Estimates only: a machine-learned model predicted what each named method would give, and no value below is a calculation or measurement. Some random noise has been added.

Result for Al(111) in contact with YB₆(111) (calcium hexaboride type) across an interface containing an amount of Si equivalent to 2/3 ML (remark: not checked against measurements), ML-estimated r2SCAN level, relaxed work of separation (cost per unit area of detaching the film, with the impurity on the more favourable face): 1.3 J/m^2.
The predicted relaxed work of adhesion for a layer of Mo(110) on a substrate of Mo-ended SrMoO₃(001) (cubic perovskite type) with S at 0.56 monolayer coverage sandwiched between them (remark: this method has passed no lab check, and failed one on pairs that react), using ML-estimated r²SCAN+rVV10, is about 1.49 J/m^2.
For a layer of Cu(111) on a substrate of MgGa₂O₄(001) (spinel type) with 0.44 ML of Ti sandwiched between them (remark: not checked against measurements), ML-estimated r2SCAN gives the relaxed work of adhesion as 2.10 J/m^2.
If ML-estimated r2SCAN is used for the Ag(001)/Al-ended Ti₂AlC(0001) (211 MAX type) interface after the addition of F at a coverage of 0.45 ML (remark: not checked against measurements), the resulting separation energy per unit area (after relaxation, impurity kept on the side that minimizes the energy) is about 1.2 J/m^2.
Based on ML-estimated r2SCAN, the relaxed adhesion energy (work per area to split the interface, minimized over which surface keeps the impurity) for Ti(0001) on ZnF₂(100) (rutile type) with S at 0.20 monolayer coverage trapped beneath the film (remark: not checked against measurements) is estimated at about 2.32 J/m^2.
Using ML-estimated r²SCAN+rVV10, we find that the relaxed separation work for Ag(111)/Al-ended Ti₂AlC(0001) (211 MAX type) with Cl at an areal density of 6.2 nm^-2 between film and substrate (remark: this method has passed no lab check, and failed one on pairs that react) is 0.6 J/m^2.
For reference, the ML-estimated r2SCAN work of adhesion (energy per area to part the interface into relaxed surfaces, leaving the impurity where the energy is lower) for the V(110)/TeO₂(101) (paratellurite type) interface after the addition of O at 2.3 atoms per nm² (remark: not checked against measurements) is 4.10 J/m^2.
Checked the ML-estimated r2SCAN relaxed separation work (lower of the values for leaving the impurity on the film or on the substrate) for Bi(0001) on YVO₄(100) (zircon type) with C at a coverage of 1.62 ML where the two meet (remark: not checked against measurements) and got about 0.1 J/m^2.
We consider a layer of Ta(110) on a substrate of Ti-ended Ti₅Si₃(0001) (Mn5Si3 type) with 0.89 ML of C sandwiched between them (remark: this method has passed no lab check, and failed one on pairs that react), for which the ML-estimated r²SCAN+rVV10 work of separation is 4.06 J/m^2.
Our ML-estimated r2SCAN estimate of the relaxed work of separation (impurity left on the energetically preferred surface) for Ni(001) on SiC(110) (zinc blende structure) with 8.4e14 Ti atoms per square centimetre where the two meet (remark: not checked against measurements) is 3.3 J/m^2.
ML-estimated r2SCAN predicts the relaxed work of adhesion for an interface holding 12.7 atoms/nm² of S between Pd(001) and PtCoO₂(112̄0) (delafossite type) (remark: not checked against measurements) to be 1.22 J/m^2.
The short answer is that the ML-estimated r2SCAN separation energy per unit area (after relaxation, impurity kept on the side that minimizes the energy) for the interface between Cu(001) and B-ended TaB₂(0001) (aluminium diboride type) containing 5.3 F atoms per square nanometre (remark: not checked against measurements) is about 0.97 J/m^2.
